All values below are estimates from a machine-learned model of what the named method would give, not calculations or measurements. Some random noise has been added.

The ML-predicted HSE06 hybrid DFT prediction for the binding energy (positive if they attract) (between neutral defects) of S_i-Cu_Ga in CuAu-type In0.5Ga0.5As (an ordered alloy) is 0.41 eV.
Within ML-predicted HSE06 hybrid DFT, the binding energy E$_{b}$ for neutral pair from neutral constituents (energy released on pairing) for the Ru$_\text{i}$–Zn$_\text{i}$ pair in zincblende SiGe (alloy in an ordered configuration) comes to 0.83 eV.
The film-substrate work of separation (including relaxation, with the impurity remaining on the surface where it is more stable) obtained with ML-predicted r2SCAN meta-GGA for the Cu(111)/TiN(110) interface after the addition of 4.8 B atoms per square nanometre (remark: not checked against measurements) is 2.8 J m-2.
If ML-predicted r2SCAN meta-GGA is used for substitutional Sb on the Si site at the interface of SiGe(110) with an overlayer of ZrGe2 (C49) (remark: an idealized interface), the resulting segregation energy per atom (most stable interface position minus a position inside the semiconductor) is about -1.17 eV.
For the dopant-decorated vacancy S2V in diamond cubic Si after capturing a single Hf interstitial (remark: all defects neutral), the stepwise interstitial binding energy at the ML-predicted HSE06 hybrid DFT level of theory is 2.7 eV.
For Cu(111) in contact with rutile-type TiO2(110) across an interface containing 10.5 atoms of Al per square nanometre (remark: not checked against measurements), the relaxed film-substrate work of separation at the ML-predicted r2SCAN meta-GGA level of theory is 1.7 J m-2.
The ML-predicted r2SCAN meta-GGA result for the interface segregation energy of a single vanadium interstitial at the junction of Os and SiGe(001) (remark: an idealized interface) is -2.50 eV.
The interface segregation energy for the C interstitial at the junction of Li and Ge(110) (remark: an idealized interface), according to ML-predicted r2SCAN meta-GGA, is about -2.5 eV.
For a system consisting of an interface holding 10.5 atoms/nm² of S between In(101) and TiO2-terminated SrTiO3(001) (remark: this method failed a lab check: a work of adhesion's change between two substrates), the ML-predicted r2SCAN+rVV10 relaxed separation energy per unit area is 0.8 J m-2.
The predicted binding energy for neutral pair from neutral constituents (positive means attraction) for the Sb<sub>Ga</sub>-Hf<sub>i</sub> complex in zinc-blende GaP (No. 216), using ML-predicted HSE06 hybrid DFT, is 0.9 eV.
